Learned estimates of DFT results for known or invented materials (not first-principles results):

Within ML-r2SCAN+rVV10, B21Mo4Rh3O48 (No. 1) is found to have a predicted change in the smallest direct energy gap per unit volumetric strain of -0.3 eV.

TePa3O8 (No. 166) was studied in ML-r²SCAN, where its magnetic moment equals 0.02 μB per atom.